Within ML-r²SCAN+rVV10 with HSE06 band edges, P63/mmc Er(0001) on R-3m Bi2Te3(0001) (remark: this method failed a lab check; 4f levels left out) is found to have a Schottky barrier to the conduction band of -0.6 eV.
A Te-on-Cd antisite defect (Te(Cd)) in ordered CdTe0.25S0.75 (Pmm2, no. 25) was studied in ML-DFT-HSE06 (remark: further charges may be stable), where its ε(+/0) − Ev equals 0.5 eV.
Within ML-DFT-r2SCAN, melt-quenched amorphous Si23.3La7.1Y7.1O51.2N11.2 (remark: a learned potential made the glass) is found to have a predicted band gap (tail states included) of 3.7 eV.
Rb8Np4Ni7RhS16(0 1 0) surface (Cmmm, no. 65) was studied in ML-DFT-r2SCAN, where its surface energy σ equals 0.2 J/m^2.
ordered Hf0.5Zr0.5C (R-3m, no. 166) was studied in ML-DFT-r2SCAN, where its bare plasma frequency ωpl equals 3.5 eV.
CaTb6Er2Mg3Ru4O24 (Pna21, no. 33) was studied in ML-r²SCAN and HSE06, where its total (electronic + ionic) dielectric constant equals 17.
Within ML-r²SCAN+U, CaV2Ga2CoO9 (P-1, no. 2) is found to have an E_form of -2.4 eV atom⁻¹.
Mo3V2Ge3C(1 0 1) surface (P4/mmm, no. 123) was studied in ML-r²SCAN+rVV10, where its work function Φ equals 4.5 eV.
Within ML-r²SCAN+rVV10, Tl(YO3)3·3H2O (R-3, no. 148) is found to have an E_form of -1.9 eV atom⁻¹.
F-43m zinc telluride (110) on a P63mc beryllium oxide (11-20) substrate was studied in ML-r²SCAN+rVV10 (remark: this method failed a lab check), where its work of interfacial separation equals 0.2 J/m^2.
AgLiAlBi (P4/nmm, no. 129) was studied in ML-DFT-r2SCAN, where its E_form equals -0.1 eV atom⁻¹.
SrCr2F6 (C2/m, no. 12) was studied in ML-r²SCAN+U, where its E_form equals -3.2 eV atom⁻¹.